Estimated by a model fitted to DFT

compound & symmetry & system & theory & result \\
\hline
OSn & P4/nmm & interstitial vanadium diffusion, tetragonal, net charge +4 & ML-r2SCAN & migration barrier 1.09 eV \\
HfO2 & - & Fe_Hf + V_Hf complex carrying total charge -5, monoclinic & ML-r2SCAN & activation energy for migration 2.32 eV \\
WS2 & P63/mmc & In_i with charge +3, bulk 2H & surrogate r2SCAN & migration enthalpy 1.42 eV \\
TiC & - & C-site Ru with an adjacent C vacancy, rock-salt & ML-predicted r2SCAN & activation energy for migration 4.82 eV \\
ZrO2 & P42/nmc & C migration by the interstitial mechanism, tetragonal, charge 0 & surrogate HSE06 & kinetic barrier to long-range diffusion 1.83 eV \\
diamond & - & Ag_C + V_C complex [+2] & ML-HSE06 & diffusion barrier 8.59 eV \\
4H-SiC & - & interstitial Cl atoms carrying total charge +3 & ML-estimated HSE06 & migration energy 2.3 eV \\
zinc-blende ZnSe & - & substitutional Sn on the Zn sublattice diffusing with a Zn vacancy, q = 0 & ML-r2SCAN & energy barrier for diffusion (excluding formation) 1.64 eV \\
zinc-blende GaP & - & -2 state of the Hf_Ga–V_Ga complex & ML-predicted r2SCAN & activation energy for migration 2.11 eV \\
GeO2 & P42/mnm & H_i, q = -1, rutile & surrogate r2SCAN & long-range migration barrier 0.85 eV \\
CaF2 & Fm-3m & -2 state of Sn(Ca) diffusing via V(Ca), fluorite-type & ML-HSE06 & energy barrier for diffusion (excluding formation) 2.08 eV \\
Si & Fd-3m & Mg(Si) diffusing via V(Si) in charge state +2, diamond-cubic & ML-predicted HSE06 & migration barrier 1.74 eV \\
TiO2 & I41/amd & +1 state of As on interstitial sites, anatase & surrogate HSE06 & migration barrier 1.28 eV \\
LaAlO3 & - & Ge on interstitial sites in charge state 0, rhombohedral & ML-estimated HSE06 & migration barrier 1.08 eV \\
ZnS & F-43m & migration of interstitial W, zinc-blende, charge 0 & surrogate HSE06 & energy barrier for diffusion (excluding formation) 1.25 eV \\
WSe2 & P63/mmc & Nb migration by the interstitial mechanism, bulk 2H, charge 0 & ML-predicted r2SCAN & hopping barrier for long-range diffusion 1.73 eV \\
zinc-blende AlAs & - & interstitial O atom with charge 0 & ML-r2SCAN & rate-limiting migration barrier 2.11 eV \\